A fitted model's guesses for possibly hypothetical materials (not first-principles results).

crystal & space group & case & method & remark & result \\
\hline
triclinic C$_{12}$H$_{12}$Br$_3$N$_2$Sb & P-1, #2 & - & ML-HSE06 hybrid DFT & - & estimated band gap 2.98 eV \\
CdP2 & Pna21 & C on P's site & ML-HSE06 hybrid DFT & further charges may be stable & transition level above valence band (0/-1) 0.54 eV \\
Cu$_3$Hf–a-ZrO$_2$ interface & - & - & ML-r2SCAN meta-GGA & a learned potential made the glass; this method failed a lab check & effective work function 3.87 eV \\
a-B$_{0.52}$Sr$_{0.25}$Mg$_{0.23}$O$_{1.26}$ & - & - & ML-r²SCAN+rVV10 & a learned potential made the glass & Young's modulus 62 GPa \\